{"compound": "Al1 Mn4 Nb2 Se9", "space_group": "C2/m, No. 12", "method": "ML-r2SCAN", "second-order elastic constant C44 [GPa]": 32}